Surrogate-model predictions

| formula | space group | case | functional | remark | result |
|---|---|---|---|---|---|
| BeO | P63mc | Sb migration by the interstitial mechanism, wurtzite, charge +5 | surrogate r²SCAN | - | migration barrier 4.07 eV |
| bixbyite In2O3 | Ia-3, cubic | bromine–cobalt defect pair (Br(O)–Co(i)) | estimated HSE06 | - | complex binding energy (energy cost of separating the pair) for (Br(O)–Co(i))^{2+} formed from Br(O)^{+} + Co(i)^{+} -0.37 eV |
| C | Fd-3m, cubic | nitrogen–rhenium defect pair (N(C)–Re(C)) | ML-HSE06 | shallow levels aren't counted | trap depth E_c − E_t (+/0) 2.04 eV |
| α-Al2O3 | - | tellurium–titanium defect pair (Te(O)–Ti(Al)) | ML-HSE06 | shallow levels aren't counted | trap level E_t − E_v (0/-) 6.11 eV |